Formula & Method & Remark & Effective work function (EWF) [eV] \\
\hline
a-Al$_{2}$O$_{3}$ with a crystalline Zr$_{3}$MoN$_{4}$ metal gate & ML-r2SCAN & a learned potential made the glass; this method failed a lab check & 3.12 \\
a-HfSiO$_{4}$ with a crystalline tungsten carbide metal gate & ML-r2SCAN & a learned potential made the glass; this method failed a lab check & 4.52 \\